Learned estimates of DFT results

Crystal  Symmetry  Case  Functional  Work function Φ [eV]
W3MoRe4  Im-3m  (100) surface  ML-r2SCAN  4.01
BaAg3Sn2 intermetallic  Cmcm  (110) slab  ML-r2SCAN+rVV10  3.33
BaZn2Au3 intermetallic  P6/mmm  (10-10) slab  ML-r2SCAN+rVV10  2.94
Ca6Ta7Ru14  R-3  (2-1-13) surface  ML-PBEsol  3.51